Machine-learning estimates, not calculations

Diffusion of Ge-site Pd via Ge vacancies in diamond-cubic germanium (q = +1) was studied in surrogate r2SCAN meta-GGA, where its migration barrier equals 0.81 eV.
Within surrogate r2SCAN meta-GGA, Mn migration by the vacancy mechanism in BAs in F-43m (zinc-blende, on B's site, paired with a vacancy of B, charge -1) is found to have a migration barrier of 3.56 eV.
Within ML-estimated HSE06 hybrid DFT, a complex of an Al monovacancy and a substitutional Sb impurity at the Al site (V_Al–Sb_Al) in θ-aluminum(III) oxide in C2/m is found to have a pairing energy (isolated defects minus complex) for neutral pair from neutral constituents of 6.87 eV.
A complex of an interstitial Ni atom and an interstitial N atom (Ni_i–N_i) in monoclinic hafnium(IV) oxide was studied in surrogate HSE06 hybrid DFT (remark: shallow levels aren't counted), where its (+3/+2) defect level above the top of the valence band equals 1.88 eV.